Estimates, from a fitted model

Columns: ML-estimated volume per atom [Å³]; ML-estimated bulk modulus K [GPa]
K6Li3GaSb4: 33 19.5
CrK2O5Sr: 16.6 39.6
Na8O19Sb6: 12.7 80
SiSb4S4: 26 24.0
HO5SeTm: 11.8 78
O6PSbW: 14.1 47.6
Ge3H2K2O10Ti (space group P212121): 13.5 50.0
Cl2Li3O17SrTa3: 13.1 54
CoNa2O8W2 (space group P-1): 12.0 88
BrCe3O8Si2: 14.5 116
BrNd2O4Tm: 17.5 86
Hf2O5Sr: 13.4 153
Br5H10InN2O: 15.3 14.9
SnH14C14Br6: 14.3 9.0
As2HoNi: 17.8 102
Be5La: 13.2 85